formula & symmetry & method & unscreened plasma frequency [eV] \\
\hline
Ni₄IrCu & C2/m, no. 12 & ML-r²SCAN & 4.58 \\
Ba₃Ca₉Y₂Bi₆Ir₄ & Pnma, no. 62 & ML-r2SCAN+rVV10 & 1.18 \\
AuW2ScB4 & Pmm2 & ML-r²SCAN & 3.55 \\
RhPt2Si6 & Immm & ML-r²SCAN & 4.96 \\